Estimated by a model fitted to DFT

formula; method; remark; ideal work of separation [J/m²]
CuAu (001)/Co2MnSi (110) interface; estimated r²SCAN+rVV10; -; 3.43
rhombohedral LaAlO3 (01-12)/LuN (100) interface; estimated r²SCAN+rVV10; -; 1
Ni3Sn4 (20-1)/cubic La (100) interface; estimated r²SCAN+rVV10; -; 2.8
Y2C (0001)/PdTe (0001) interface; estimated r²SCAN+rVV10; -; 3.18
Pt (111)/OsAs2 (010) interface; estimated r²SCAN+rVV10; this method failed a lab check: work of separation; 2.99
InAs (100)/NdSF (001) interface; estimated r²SCAN+rVV10; -; 0.42
P-3m1 Ge2As2Te5(0001) on F-43m LiZnN(110); estimated r²SCAN+rVV10; -; 0.5
HfTe5 (010)/Hf5Si3 (0001) interface; estimated r²SCAN+rVV10; -; 1.88